Rough figures, taken from calculations and perturbed at random

When a Na_Zn-Na_Zn pair in zincite (ZnO) is calculated with approximate DFT-HSE06, the transition level above valence band (-1/-2) is 1.04 eV.
We ran approximate DFT-HSE06 on a Ca_La-Ca_La pair in rhombohedral LaAlO3 (R-3c, #167) and found that its transition level above valence band (-1/-2) is 0.16 eV.
When a Cl_O-Zr_Al pair in alpha-Al2O3 is calculated with approximate DFT-HSE06, the transition level above valence band (+2/+1) is 4.81 eV.
When a Ba_Hf-F_i pair in m-HfO2 is calculated with approximate DFT-HSE06 (remark: Ba_Hf–F_i can rearrange into a lower defect), the transition level above valence band (-1/-3) is 2.24 eV.
When a Mg_Si-V_C pair in 4H-SiC (P6_3mc, #186) is calculated with approximate DFT-HSE06, the transition level above valence band (+1/0) is 0.19 eV.
When a B_Si-N_O pair in α-quartz SiO2 (P3_221, #154) is calculated with approximate DFT-HSE06 (remark: B_Si–N_O(+3) may not be converged; B_Si–N_O(+2) has rearranged away from the named sites; the host may rearrange around B_Si–N_O(+2); the host may rearrange around B_Si–N_O(+3)), the transition level above valence band (+3/+2) is -0.02 eV.
When a B_Al-V_Al pair in wurtzite AlN is calculated with approximate DFT-HSE06 (remark: B_Al–v_Al(+3) can rearrange into a lower defect; the host may rearrange around B_Al–v_Al(+3); B_Al–v_Al can rearrange into a lower defect), the transition level above valence band (+3/+1) is 0.27 eV.
We ran approximate DFT-HSE06 on a F_O-Ga_Mg pair in rock-salt MgO and found that its transition level above valence band (+2/0) is 4.47 eV.
When a Re_Mo-Se_S pair in molybdenite (MoS2) (P6_3/mmc, #194) is calculated with approximate DFT-HSE06, the transition level above valence band (+1/0) is 1.05 eV.
When Si on Hf's site next to a vacancy of Hf in HfSiO4 (I41/amd) is calculated with approximate DFT-HSE06 (remark: Si_Hf–v_Hf(-4) may not be converged), the transition level above valence band (-2/-4) is 2.14 eV.
We ran approximate DFT-HSE06 on an O_N-V_Si pair in beta-Si3N4 (remark: the host may rearrange around O_N–v_Si(+1); the host may rearrange around O_N–v_Si(0); O_N–v_Si can rearrange into a lower defect) and found that its transition level above valence band (+1/0) is -0.26 eV.
When an Al_La-Si_La pair in hexagonal La2O3 is calculated with approximate DFT-HSE06, the transition level above valence band (+1/-1) is 4.2 eV.
We ran approximate DFT-HSE06 on S on C's site in C (Fd-3m) and found that its transition level above valence band (+2/+1) is 2.55 eV.
We ran approximate DFT-HSE06 on S on N's site next to Sn on Ga's site in wurtzite GaN (P63mc) and found that its transition level above valence band (+2/+1) is 2.53 eV.
We ran approximate DFT-HSE06 on a V_O-V_O pair in monoclinic ZrO2 (remark: at or just beyond a band edge in HSE06) and found that its transition level above valence band (-2/-3) is 5.57 eV.
We ran approximate DFT-HSE06 on F on O's site next to a vacancy of Ge in α-quartz GeO2 (P3121) (remark: a lower state of F_O–v_Ge(+2) may be missing; F_O–v_Ge(+1) can rearrange into a lower defect; F_O–v_Ge can rearrange into a lower defect) and found that its transition level above valence band (+2/+1) is 1.93 eV.